Machine-learning estimates, not calculations

surrogate r2SCAN+rVV10 run on InBi(001) [P4/nmm] on a Fe2B(001) [I4/mcm] substrate finished: work of separation W_sep = 1.44 J m-2
surrogate r2SCAN+rVV10 run on P42/mnm CrO2(100) on Fm-3m KBr(100) (remark: this method failed a lab check: work of separation) finished: work of separation W_sep = 0.45 J m-2
surrogate r2SCAN+rVV10 run on P6/mmm TaB2(10-12) on I-42d CdSnAs2(100) (remark: this method failed a lab check: work of separation) finished: work of separation W_sep = 2.05 J m-2
surrogate r2SCAN+rVV10 run on I4/mcm Mo5Ge3(110) on F-43m CuI(110) (remark: this method failed a lab check: work of separation) finished: work of separation W_sep = 1.4 J m-2
surrogate r2SCAN+rVV10 run on Li3Sb(110) [Fm-3m] on a Pr2O2Se(01-11) [P-3m1] substrate finished: work of separation W_sep = 0.74 J m-2
surrogate r2SCAN+rVV10 run on P63/mmc AlTi4N3(0001) on Fm-3m MgO(100) (remark: this method failed a lab check: work of separation) finished: work of separation W_sep = 0.84 J m-2
surrogate r2SCAN+rVV10 run on Pm-3m CsPbBr3(110) on I-42d CdGeAs2(110) finished: work of separation W_sep = 0.37 J m-2
surrogate r2SCAN+rVV10 run on RbLuS2(10-14) [R-3m] on a Pr2O2Te(103) [I4/mmm] substrate finished: work of separation W_sep = 0.99 J m-2
surrogate r2SCAN+rVV10 run on LaOF(100) [P4/nmm] on a Ba2SnO4(001) [I4/mmm] substrate finished: work of separation W_sep = 0.63 J m-2
surrogate r2SCAN+rVV10 run on ZrIr3(100) [Pm-3m] on a Nb5Se4(110) [I4/m] substrate finished: work of separation W_sep = 2.8 J m-2
surrogate r2SCAN+rVV10 run on SiTe2(0001) [P-3m1] on a MgCu2(110) [Fd-3m] substrate finished: work of separation W_sep = 1.71 J m-2
surrogate r2SCAN+rVV10 run on RuAl(100) [Pm-3m] on a Cu2CdSiTe4(110) [I-42m] substrate (remark: this method failed a lab check: work of separation) finished: work of separation W_sep = 3.4 J m-2
surrogate r2SCAN+rVV10 run on ZrCoBi(100) [F-43m] on a RuAs2(101) [Pnnm] substrate finished: work of separation W_sep = 2.8 J m-2
surrogate r2SCAN+rVV10 run on Ca(111)/corundum-type Al2O3(01−12) (remark: this method failed a lab check: a work of adhesion's change between two substrates) finished: work of separation W_sep = 1.29 J m-2
surrogate r2SCAN+rVV10 run on HfO2(100) [P42/nmc] on a RuSb2(110) [Pnnm] substrate finished: work of separation W_sep = 0.84 J m-2
surrogate r2SCAN+rVV10 run on Y5Ge3(0001) [P63/mcm] on an Ag5SbS4(110) [Cmc21] substrate (remark: this method failed a lab check: work of separation) finished: work of separation W_sep = 2.49 J m-2
surrogate r2SCAN+rVV10 run on Zr2Ni(110) [I4/mcm] on a CsICl2(01-12) [R-3m] substrate (remark: this method failed a lab check: work of separation) finished: work of separation W_sep = 2.75 J m-2
surrogate r2SCAN+rVV10 run on In(001) [I4/mmm] on a TiAl(110) [P4/mmm] substrate finished: work of separation W_sep = 2 J m-2
surrogate r2SCAN+rVV10 run on Pm-3m MgPd(110) on F-43m TaRuSb(110) (remark: this method failed a lab check: work of separation) finished: work of separation W_sep = 2.98 J m-2
surrogate r2SCAN+rVV10 run on YSi2(10-11) [P6/mmm] on a HfTe5(021) [Cmcm] substrate finished: work of separation W_sep = 0.8 J m-2
surrogate r2SCAN+rVV10 run on TaS2(0001) [P63/mmc] on a La2O3(01-11) [P-3m1] substrate (remark: this method failed a lab check: work of separation) finished: work of separation W_sep = 0.84 J m-2
surrogate r2SCAN+rVV10 run on Ti(10-11) [P63/mmc] on a 4H SiC(0001)B substrate (remark: this method failed a lab check: work of separation) finished: work of separation W_sep = 6.01 J m-2
surrogate r2SCAN+rVV10 run on Zr(10-11) [P63/mmc] on a CdS(110) [F-43m] substrate (remark: this method failed a lab check: work of separation) finished: work of separation W_sep = 2.63 J m-2
surrogate r2SCAN+rVV10 run on Sm(0001) [P63/mmc] on a TiTc(100) [Pm-3m] substrate finished: work of separation W_sep = 3.95 J m-2